Values estimated by a neural network:

Task: estimate the ML-r²SCAN with HSE06 band edges result for RhGa on AlP(110) (remark: this method failed a lab check).
Answer: electron barrier 0.84 eV

Q: What does ML-HSE06+SOC give for the InAs/Al0.9375Ga0.0625As0.6875P0.3125 heterojunction, pseudomorphic on GaSb(001) (remark: this method failed a lab check)?
A: The hole barrier from the first layer into the second is 0.18 eV.

Task: estimate the ML-r2SCAN meta-GGA result for triclinic ordered Ba0.75Sr0.25Si2O2N2 (space group P1).
Answer: bulk modulus 103 GPa

Task: estimate the ML-r2SCAN meta-GGA result for the (101) surface of Hf4WAl2Si (space group I4/mcm).
Answer: surface energy 2.13 J/m2

Q: What does ML-r²SCAN+rVV10 give for trigonal AgBiS2 (silver bismuth sulfide) (space group P3m1)?
A: The estimated band gap is 1.21 eV.

Task: estimate the ML-r²SCAN+rVV10 result for Pa-3 PdSb2(100) on R-3m NaYS2(10-14) (remark: this method failed a lab check).
Answer: work of separation 0.42 J/m²

Task: estimate the ML-r2SCAN meta-GGA result for amorphous ZrO2 with a FePt3 overlayer (remark: a learned potential made the glass; this method failed a lab check).
Answer: effective work function 4.96 eV

Task: estimate the ML-PBEsol+SOC result for rhombohedral In2 O2 Pd3 (space group R-3m).
Answer: phonon-limited resistivity at 300 K 30.4 μΩ cm

Q: What does ML-r2SCAN meta-GGA give for amorphous Y52Sc30Ti11As7 oxide (remark: a learned potential made the glass)?
A: The estimated gap with tail states is 3.55 eV.

Q: What does ML-r2SCAN meta-GGA give for orthorhombic Ca1 Ru4 Si2 (space group Cmmm)?
A: The plasma frequency is 3.74 eV.

Task: estimate the ML-r²SCAN+rVV10 result for 1L-PtS2 supported on ZrSiSe.
Answer: unrelaxed work of separation 0.28 J/m²

Task: estimate the ML-r2SCAN meta-GGA result for monoclinic ordered In0.5Ga0.5AlO3 (space group C2/c).
Answer: electronic permittivity 3.38

Task: estimate the ML-r²SCAN with HSE06 band edges result for Sc-site Hf in monoclinic YScO3 (yttrium scandate) (space group P2) (remark: further charges may be stable).
Answer: transition level above valence band (+1/0) 5.19 eV

Task: estimate the ML-r2SCAN meta-GGA result for amorphous SiO2 with a GaSi overlayer (remark: a learned potential made the glass; this method failed a lab check).
Answer: effective work function 4.16 eV

Task: estimate the ML-r²SCAN+U, with HSE06's ε∞ result for spinel cobalt manganite.
Answer: static permittivity 11.2

Task: estimate the ML-r2SCAN meta-GGA result for hexagonal Li1 P2 W1 (space group P-6m2).
Answer: estimated band gap 0.00 eV